Rough figures, taken from calculations and perturbed at random

Compound & Space group & Case & Functional & Transition level (-1/-3) above E$_v$ [eV] \\
\hline
monoclinic HfO$_2$ & P2$_1$/c & Sr-H pair (Sr$_{Hf}$–H$_{i}$) & approximate HSE06 & 4.74 \\